Estimates, from a fitted model

# ML-estimated volume resistivity [μΩ cm]
NbC0.92As0.08 90
Co2NiGe 30
RbAl0.99Ga0.01Ge 240
Pr2Ti4MnGe2 (I4/mmm) 160
NiCo2Se4 280
Rh0.93Fe0.15As (No. 198) 190
B2CDyRh2 59
MnRuSb 100
Zn6Sn5 24
SrCo1.68Fe0.32As2 (No. 139) 100
Na2EuFe4P4 240
EuNi2As4 210
TmCo2Ag2C 79
Te2NbIn (No. 14) 180
TbNi0.74Bi1.87Sb0.03 70
Ti4Cu2Sb3O7 160